Estimates for ideal, clean interfaces

{"formula": "Sr4P2O(110) (I4/mmm) on InSe(0001) (R3m)", "xc": "surrogate r2SCAN+rVV10", "work of separation W_sep [J m-2]": 0.41}